Properties predicted by machine learning for materials that may not exist

AgPd2F5 in Pnma | ML-r2SCAN meta-GGA | m_e* 5.4 m_e
sodium antimonide (Na3Sb) in Fm-3m, temp. 300 K | ML-r²SCAN+rVV10 | isotopically pure lattice thermal conductivity 1.17 W/mK
ZrB12 on GaP(001) | ML-r²SCAN with HSE06 band edges (remark: this method failed a lab check) | Schottky barrier height for electrons 0.92 eV
GdAlO3(100)/La2Si2O7(011) stack | ML-r²SCAN+rVV10 with HSE06 band edges (remark: 4f levels left out) | valence band offset of GdAlO3 with respect to La2Si2O7 -0.34 eV
B16H15N3O in P-1 | ML-r²SCAN+rVV10 | hole effective mass m_h* 13.0 m_e
Sr2YPO6 in P21/c, point defect Hg_P | ML-r²SCAN with HSE06 band edges (remark: further charges may be stable) | (0/-) defect level above the top of the valence band 1.37 eV
amorphous Ta63W37 oxide | ML-r²SCAN with HSE06's shift (remark: a learned potential made the glass; this method failed a lab check) | estimated Tauc gap 4.14 eV
Sr3FeN3 (strontium iron nitride) in P63/m, point defect V_Fe (q = 0), Fe-rich growth conditions | ML-r2SCAN meta-GGA | defect formation energy 3.83 eV